Neural-network predictions for real and hypothetical materials (not first-principles results).

We ran ML-r2SCAN+U on Sr3MnRhO6 [C2/c, #15] and found that its distance to the next valence band of its spin is 0.005 eV.